Estimated by a model fitted to DFT

Pb₃O₄(110)/SrF₂(111) by ML-predicted r2SCAN+rVV10 => work of separation 0.32 J/m²
Fe₄N(110)/FeP₂(010) by ML-predicted r2SCAN+rVV10 (remark: this method failed a lab check: work of separation) => work of separation 3.24 J/m²
Pt(001) deposited on B-terminated VB₂(0001) by ML-predicted r2SCAN+rVV10 (remark: this method has passed no lab check, and failed one on pairs that react) => work of separation 4.43 J/m²
Fm-3m Cu(111) on P6322 BaAl2O4(0001) by ML-predicted r2SCAN+rVV10 (remark: this method failed a lab check: work of separation) => work of separation 1.21 J/m²
P-3m1 ZrTe2(0001) on I4/mmm Ba2ZrO4(110) by ML-predicted r2SCAN+rVV10 (remark: this method failed a lab check: work of separation) => work of separation 0.37 J/m²
Hf₅Si₃(0001)/W₂B(001) by ML-predicted r2SCAN+rVV10 => work of separation 4.69 J/m²
Nb₂GaC(0001)/PrPt₂(100) by ML-predicted r2SCAN+rVV10 => work of separation 3.96 J/m²
LiGa(110)/HfPdSn(100) by ML-predicted r2SCAN+rVV10 (remark: this method failed a lab check: work of separation) => work of separation 2.01 J/m²